{"compound": "Na3Sm3GeW2O12", "space_group": "Pnma", "method": "ML-HSE06", "ion-clamped dielectric constant": 4.23}
{"compound": "K2La2ZrO6", "space_group": "Cmcm", "method": "ML-r2SCAN", "electronic dielectric permittivity εel (r2SCAN meta-GGA)": 3.41}
{"compound": "Ba2Hf(PbO3)2", "space_group": "P-3", "method": "ML-HSE06", "ion-clamped dielectric constant": 4.18}
{"compound": "Mg3HfO5", "space_group": "P-1", "method": "ML-r2SCAN", "electronic dielectric permittivity εel (r2SCAN meta-GGA)": 3.40}
{"compound": "SrCaAcPO5", "space_group": "Pnma", "method": "ML-r2SCAN", "ion-clamped dielectric constant": 3.76}
{"compound": "Be4Zn3Cd9S4O12", "space_group": "I-42m", "method": "ML-r2SCAN", "electronic dielectric permittivity εel (r2SCAN meta-GGA)": 4.92}
{"compound": "MgIn2SiC3", "space_group": "Pmn21", "method": "ML-r2SCAN", "electronic dielectric permittivity εel (r2SCAN meta-GGA)": 8.6}
{"compound": "Si5Ag10Sn5Se8S12", "space_group": "P21", "method": "ML-r2SCANh", "ion-clamped dielectric constant": 7.19}
{"compound": "MgGaPS", "space_group": "Pmn21", "method": "ML-r2SCAN", "electronic dielectric permittivity εel (r2SCAN meta-GGA)": 5.93}
{"compound": "ThAsF", "space_group": "R-3m", "method": "ML-r2SCAN", "ion-clamped dielectric constant": 10.1}
{"compound": "Ba3TeO6", "space_group": "P21/c", "method": "ML-r2SCAN", "ion-clamped dielectric constant": 3.70}
{"compound": "TlZrNbO6", "space_group": "Pna21", "method": "ML-HSE06", "ion-clamped dielectric constant": 5.09}
{"compound": "Ca3BeIn4Ge2O14", "space_group": "P-421m", "method": "ML-HSE06", "ion-clamped dielectric constant": 3.44}
{"compound": "InAlSeS2", "space_group": "Cmc21", "method": "ML-HSE06", "ion-clamped dielectric constant": 5.78}
{"compound": "NiGa(BO3)F2", "space_group": "P-62c", "method": "ML-HSE06", "ion-clamped dielectric constant": 2.78}
{"compound": "Ga3AlS4", "space_group": "Pmn21", "method": "ML-r2SCAN", "electronic dielectric permittivity εel (r2SCAN meta-GGA)": 6.05}
{"compound": "Li4Gd2Sn2WO12", "space_group": "P-1", "method": "ML-HSE06", "ion-clamped dielectric constant": 3.83}
{"compound": "Zn2Sn2AsP3O14", "space_group": "Cm", "method": "ML-HSE06", "ion-clamped dielectric constant": 3.15}
{"compound": "SrAlH5", "space_group": "Pbcm", "method": "ML-HSE06", "ion-clamped dielectric constant": 4.05}
{"compound": "Sr9Ca6Al5Bi3As2", "space_group": "Fmmm", "method": "ML-HSE06", "ion-clamped dielectric constant": 11.7}
{"compound": "MgZr4O9", "space_group": "C2/m", "method": "ML-r2SCAN", "ion-clamped dielectric constant": 4.44}
{"compound": "Zn2SiAg4GeSe8", "space_group": "P-4", "method": "ML-r2SCAN and r2SCAN+rVV10", "ion-clamped dielectric constant": 7.67}
{"compound": "Li2Al3AsS4", "space_group": "I-4m2", "method": "ML-r2SCAN", "ion-clamped dielectric constant": 4.64}
{"compound": "Mg2Sc2Se5", "space_group": "P-3m1", "method": "ML-HSE06", "ion-clamped dielectric constant": 6.58}
{"compound": "Lu2BeO4", "space_group": "C2/m", "method": "ML-r2SCAN", "ion-clamped dielectric constant": 3.72}
{"compound": "Zn2MnO4", "space_group": "P4122", "method": "ML-r2SCAN+U and HSE06", "ion-clamped dielectric constant": 5.03}
{"compound": "PaVO5", "space_group": "Pma2", "method": "ML-r2SCAN+U and HSE06", "ion-clamped dielectric constant": 4.72}
{"compound": "Sr14V8SnF54", "space_group": "Pmn21", "method": "ML-r2SCAN+U and HSE06", "ion-clamped dielectric constant": 2.34}
{"compound": "EuHfTl3I7Cl2", "space_group": "P-1", "method": "ML-r2SCAN", "electronic dielectric permittivity εel (r2SCAN meta-GGA)": 4.64}
{"compound": "tondiite (Cu3Mg(OH)6Cl2)", "method": "ML-HSE06", "ion-clamped dielectric constant": 3.05}
{"compound": "As2O5", "space_group": "P21/m", "method": "ML-r2SCAN", "ion-clamped dielectric constant": 3.56}
{"compound": "monocalcium silicate (CaSiO3)", "space_group": "P21/m", "method": "ML-r2SCANh", "ion-clamped dielectric constant": 2.65}